Surrogate-model predictions

{"formula": "4H-SiC", "case": "(Bi_Si + Lu_C) complex", "xc": "surrogate HSE06", "binding energy (positive if they attract) (Fermi level at the valence band's top) [eV]": -0.33}
{"formula": "A-type La2O3", "case": "(Al_La + Mg_La) complex", "xc": "ML-predicted HSE06", "binding energy (positive if they attract) (Al_La(-1) + Mg_La(-1) → Al_La–Mg_La(-2)) [eV]": -0.03}
{"formula": "C1 Ta1", "sg": "Fm-3m", "case": "diffusion of the Mg_C-V_C complex, rock-salt", "xc": "ML-estimated r2SCAN", "migration barrier [eV]": 4.05}
{"formula": "β-Ga2O3", "sg": "C2/m", "case": "(Mo_Ga + H_i) complex", "xc": "ML-estimated HSE06", "binding energy (positive if they attract) (Mo_Ga(+2) + H_i(+1) → Mo_Ga–H_i(+3)) [eV]": -0.72}
{"formula": "Al1 As1", "sg": "F-43m", "case": "W interstitial migration, zinc-blende, charge state +4", "xc": "surrogate HSE06", "migration barrier [eV]": 1.94}
{"formula": "BN", "sg": "P63/mmc", "case": "Ru migration by the interstitial mechanism, hexagonal, charge 0", "xc": "surrogate r2SCAN", "migration barrier [eV]": 0.35}
{"formula": "rutile SnO2", "sg": "P42/mnm", "case": "(Cl_O + P_O) complex", "xc": "ML-estimated HSE06", "binding energy (positive if they attract) (Fermi level at the conduction band's bottom) [eV]": 0.73}
{"formula": "Hf1 O2", "sg": "Pca21", "case": "diffusion of the N_O-V_O complex, polar orthorhombic, charge state -1", "xc": "ML-estimated HSE06", "migration barrier [eV]": 3.04}
{"formula": "cubic Y2O3", "case": "(P_Y + H_i) complex", "xc": "ML-estimated HSE06", "binding energy (positive if they attract) (P_Y(+2) + H_i(-1) → P_Y–H_i(+1)) [eV]": 2.01}
{"formula": "Al2 O3", "sg": "R-3c", "case": "Si interstitial migration, corundum, charge state +2", "xc": "estimated r2SCAN", "migration barrier [eV]": 2.45}
{"formula": "Te1 Zn1", "sg": "F-43m", "case": "Ti interstitial migration, zinc-blende, charge state 0", "xc": "ML-r2SCAN", "migration barrier [eV]": 1.15}
{"formula": "O1 Sn1", "sg": "P4/nmm", "case": "In interstitial migration, tetragonal, charge state +1", "xc": "estimated r2SCAN", "migration barrier [eV]": 0.74}